According to ML-r2SCAN+rVV10, Ge16H12CdN10O6 [P-1, no. 2] has an energy of formation of -0.48 eV per atom. According to ML-r2SCAN+rVV10, a (11-21) slab of Ta [P6_3/mmc, no. 194] has a work function of 3.98 eV. At the ML-r2SCAN meta-GGA level, the interface between Pt3Cd and SiO2 (remark: a learned potential made the glass) shows a unrelaxed work of separation of 0.43 J/m². According to ML-r2SCAN meta-GGA, Mg2Au3Te3 [P-62m] has a shear modulus of 16.3 GPa. At the ML-r2SCAN+rVV10 level, AlYTeO6 [P-31c, no. 163] shows a hole mass of 5.3 m_e. At the ML-r2SCAN meta-GGA level, a neutral vacancy on the iron sublattice (V_Fe) in Mn3Fe [I4/mmm, no. 139] (Fe-rich) shows a defect formation energy of 1.84 eV. According to ML-r2SCAN+rVV10, a (100) slab of AuS [C2/m, no. 12] has an ionization potential of 5.64 eV. At the ML-r2SCAN meta-GGA level, Mg in Ni at 550 K shows a free energy of segregation to grain boundaries of -0.58 eV.